formula  space group  theory  average electron effective mass [m₀]
Mg2CoBr6  P-31m  ML-r2SCAN+U+rVV10  26.1
Ag4NpS4  C2/m  ML-r2SCAN+rVV10  5.8
CsNbO3  Pbcm  ML-r²SCAN  2.74
CsRb2La(VO4)2  P-3m1  ML-r²SCAN  1.87